{"compound": "Au(001) on RuB2(210) (ruthenium diboride structure)", "method": "ML-r²SCAN+rVV10", "remark": "this method failed a lab check", "work of separation [J m-2]": 2.70}
{"compound": "cubic ZnTe", "space_group": "F-43m", "system": "Mn atom occupying a Zn lattice site, in the growth environment that most promotes this defect", "method": "ML-r²SCAN+rVV10 with HSE06 band edges", "remark": "further charges may be stable", "ΔH_f (E_F = E_VBM + E_g/2) [eV]": 0.04}
{"compound": "orthorhombic Y3SbO7", "space_group": "C2221", "system": "absolute temperature 300 K", "method": "ML-r²SCAN", "isotopically pure lattice thermal conductivity [W/m·K]": 2.53}
{"compound": "monoclinic SrBiCuS3", "space_group": "P21/m", "method": "ML-r²SCAN", "optical permittivity ε_opt": 7.62}
{"compound": "Al0.125Ga0.875As/In0.5625Al0.25Ga0.1875P on In0.5625Ga0.4375P(001)", "method": "ML-HSE06 with spin–orbit coupling", "remark": "this method failed a lab check", "electron barrier from the first layer into the second layer [eV]": 0.24}
{"compound": "tetragonal Y3Zr2In19Pd6", "space_group": "P-4m2", "system": "(112) surface plane", "method": "ML-RPBE", "H adsorption energy (RPBE) [eV]": -0.30}
{"compound": "K2NpPu2S6", "space_group": "C2/m", "method": "ML-r²SCAN", "high-frequency dielectric constant ε_∞ (r2SCAN)": 5.37}
{"compound": "monolayer PtTe2 on Au(100)", "method": "ML-r²SCAN+rVV10 with HSE06 band edges", "remark": "this method failed a lab check", "electron Schottky barrier [eV]": 0.79}
{"compound": "orthorhombic Mg3Zn3PdO8", "space_group": "Fdd2", "method": "ML-HSE06", "optical permittivity ε_opt": 4.27}
{"compound": "amorphous Hf74Al20Y6 oxide", "method": "ML-r²SCAN+rVV10", "remark": "a learned potential made the glass", "Young's modulus (Y) [GPa]": 151}
{"compound": "Ge(111)–NbGa3 interface", "method": "ML-r²SCAN with HSE06 band edges", "remark": "this method failed a lab check", "electron Schottky barrier [eV]": 0.64}
{"compound": "RbNa2TaSe4", "space_group": "I-42m", "method": "ML-HSE06", "estimated energy band gap [eV]": 2.86}
{"compound": "GeSiTeSe glass (atomic ratio Ge:Si:Te:Se = 23:24:30:23)", "method": "ML-r²SCAN+rVV10", "remark": "a learned potential made the glass", "density [g/cc]": 4.36}
{"compound": "monolayer ZrNCl on In(001)", "method": "ML-r²SCAN+rVV10 with HSE06 band edges", "remark": "this method failed a lab check", "electron Schottky barrier [eV]": 0.18}
{"compound": "rhombohedral Y6Si2GeSe2O", "space_group": "R-3m", "system": "(10-17) surface plane", "method": "ML-r²SCAN+rVV10", "WF [eV]": 3.54}
{"compound": "orthorhombic Ca2Si(001)/tetragonal Bi2O2Se(103) interface", "method": "ML-r²SCAN+rVV10", "remark": "this method failed a lab check", "work of separation [J m-2]": 1.66}
{"compound": "tetragonal Ca2ScCu6Si6", "space_group": "I4/mmm", "method": "ML-r²SCAN", "K_0 [GPa]": 109}
{"compound": "orthorhombic YF3(010)/cubic CdTe(111)A junction, fit 3", "method": "ML-r²SCAN+rVV10 with HSE06 band edges", "hole barrier from the film into the substrate [eV]": -5.83}
{"compound": "tetragonal BaSr2AlO4F", "space_group": "I4/mcm", "system": "(101) surface plane, from the bulk band edges", "method": "ML-HSE06", "valence band maximum below the vacuum level [eV]": 6.14}
{"compound": "tetragonal BaLiCaYGeSe5", "space_group": "P4/m", "system": "Se-site vacancy", "method": "ML-r²SCAN+rVV10 with HSE06 band edges", "remark": "further charges may be stable", "(0/+) donor level above the valence band [eV]": 1.33}
{"compound": "orthorhombic ordered Cs0.8Rb0.2Br", "space_group": "Immm", "method": "ML-r²SCAN+rVV10", "electron effective mass m* [mₑ]": 0.39}
{"compound": "triclinic UO2(ClO4)2", "space_group": "P-1", "method": "ML-r²SCAN+rVV10", "shear modulus [GPa]": 8.9}
{"compound": "tetragonal La2Al8AgPd", "space_group": "P42/nmc", "method": "ML-r²SCAN", "ΔE_f [eV/atom]": -0.49}
{"compound": "S4At2O15", "space_group": "P1", "method": "ML-HSE06", "estimated energy band gap [eV]": 3.64}